Values estimated by a neural network for known or invented materials (not simulated directly)

Task: estimate the ML-r2SCAN result for Cd$_2$NbN$_3$ (No. 64).
Answer: hole effective mass along the c axis 1.47 m₀

Q: What does ML-r2SCAN+U give for LaUMoTe6 (P-31c)?
A: The hole effective mass along the c axis is 1.62 m₀.

Q: What does ML-r2SCAN give for Y$_2$Bi$_4$O$_9$ (No. 165)?
A: The hole effective mass along the c axis is 1.76 m₀.

Q: What does ML-r2SCAN give for ScMo$_2$O$_7$F (No. 13)?
A: The hole effective mass along the c axis is 2.77 m₀.

Task: estimate the ML-r2SCAN+rVV10 result for LaGdO$_2$Cl$_2$ (No. 99).
Answer: hole effective mass along the c axis 4.7 m₀

Task: estimate the ML-r2SCAN+rVV10 result for BaSi$_2$As$_2$ (No. 105).
Answer: hole effective mass along the c axis 0.282 m₀

Q: What does ML-r2SCAN give for Cs$_2$LiInH$_6$ (No. 164)?
A: The hole effective mass along the c axis is 1.40 m₀.

Task: estimate the ML-r2SCAN result for Sm$_2$TeO$_6$ (No. 19).
Answer: hole effective mass along the c axis 14.7 m₀

Q: What does ML-r2SCAN give for Ti$_2$PdNiAs$_2$ (No. 160)?
A: The hole effective mass along the c axis is 1.75 m₀.

Task: estimate the ML-r2SCAN+rVV10 result for GaBP2 (P-4m2).
Answer: hole effective mass along the c axis 0.48 m₀

Q: What does ML-r2SCAN+rVV10 give for CaHI (No. 129)?
A: The hole effective mass along the c axis is 0.47 m₀.

Task: estimate the ML-r2SCAN+rVV10 result for BaLuCuTe2Se (Cmcm).
Answer: hole effective mass along the c axis 0.99 m₀